A fitted model's guesses for real and hypothetical materials:

ML-r2SCAN+rVV10 on a learned potential's paths gives Cu migration by the vacancy mechanism in CuSe [P63mc] (charge: 2, path: the easiest) a migration barrier of 0.54 eV.